Task: estimate the ML-r2SCAN+U result for CoPO4 [Cmcm].
Answer: vibrational contribution to the free energy at 600 K 6 meV per atom

Task: estimate the ML-r2SCAN+rVV10 result for RbGeF3 [Pna21].
Answer: vibrational contribution to the free energy at 600 K -166 meV per atom

Task: estimate the ML-r2SCAN result for Ba2Y(NO3)2F3 [Pbcn].
Answer: vibrational contribution to the free energy at 600 K -63 meV per atom

Task: estimate the ML-r2SCAN result for LiCa2AgF8 [P-1].
Answer: vibrational contribution to the free energy at 600 K -86 meV per atom